Predictions of a model fitted to DFT for possibly hypothetical materials (not calculations)

Calculations on Ni6AlSn (space group P4/mmm) with ML-r2SCAN meta-GGA yield a plasma frequency of 2.8 eV.

Calculations on orthorhombic Mn5Ni5Ga2 (space group Amm2, no. 38) with ML-r2SCAN meta-GGA yield a plasma frequency of 3.6 eV.

Calculations on hexagonal HfTiPd4Al2 (space group P-6m2, no. 187) with ML-r2SCAN meta-GGA yield a plasma frequency of 4.0 eV.

Calculations on cubic Ba2ScRhO6 (space group Fm-3m, no. 225) with ML-r2SCAN meta-GGA yield a plasma frequency of 1.8 eV.

With ML-r2SCAN meta-GGA, we obtain for monoclinic La2Mn12Ga3CoSi3Ge3 (space group P21/c, no. 14) a plasma frequency of 1.6 eV.

With ML-r2SCAN meta-GGA, we obtain for orthorhombic Au6ScMn2 (space group Fmmm, no. 69) a plasma frequency of 4.7 eV.

Calculations on monoclinic Hf6Ti9AlGe12C (space group P21/c, no. 14) with ML-r2SCAN meta-GGA yield a r2SCAN plasma frequency of 2.3 eV.

Calculations on VFe5Ni6 (space group C2/m) with ML-r2SCAN meta-GGA yield a plasma frequency of 4.1 eV.

Calculations on rhombohedral Y4Cu2AuZn (space group R-3m, no. 166) with ML-r2SCAN, from the Fermi surface yield a ⟨ħω_p⟩ of 4.4 eV.

With ML-r2SCAN meta-GGA, we obtain for Ti7Cr2Ga9Cu2 (space group P4mm) a plasma frequency of 2.5 eV.

Calculations on tetragonal MgY2ZrAs4 (space group P42/n, no. 86) with ML-r2SCAN meta-GGA yield a plasma frequency of 1.8 eV.

With ML-r2SCAN meta-GGA, we obtain for tetragonal Sr2Au4AlGe3 (space group P-4m2, no. 115) a plasma frequency of 5.1 eV.

Calculations on tetragonal Pd4PtZn5 (space group P4/mmm, no. 123) with ML-r2SCAN meta-GGA yield a plasma frequency of 6.6 eV.

Calculations on monoclinic Pr8C8Cl5 (space group P21/c, no. 14) with ML-r2SCAN meta-GGA yield a plasma frequency of 1.9 eV.

Calculations on Sr3Mg2 (space group Immm) with ML-r2SCAN meta-GGA yield a plasma frequency of 3.3 eV.

With ML-r2SCAN meta-GGA, we obtain for orthorhombic Sc6PtCu2 (space group Immm, no. 71) a plasma frequency of 1.6 eV.

Calculations on tetragonal YCoRh2B (space group P4/mmm, no. 123) with ML-r2SCAN meta-GGA yield a plasma frequency of 2.8 eV.

With ML-r2SCAN meta-GGA, we obtain for Ta2Nb7 (space group C2/m) a plasma frequency of 7.3 eV.

Calculations on monoclinic Na5Te6 (space group C2/m, no. 12) with ML-r2SCAN+rVV10 yield a plasma frequency of 3.0 eV.

Calculations on tetragonal Sr2BeCu3Ge4 (space group P-4m2, no. 115) with ML-r2SCAN meta-GGA yield a plasma frequency of 5.0 eV.

Calculations on La2Zn2Ni7Pt6 (space group C2/m) with ML-r2SCAN meta-GGA yield a plasma frequency of 3.0 eV.

Calculations on MgTa2Pt9 (space group P4/mmm) with ML-r2SCAN meta-GGA yield a plasma frequency of 1.9 eV.

With ML-r2SCAN+rVV10, we obtain for trigonal Cu2Hg5Se4S4 (space group P3m1, no. 156) a plasma frequency of 1.6 eV.

With ML-r2SCAN meta-GGA, we obtain for monoclinic MnPd4F (space group C2/m, no. 12) a plasma frequency of 3.5 eV.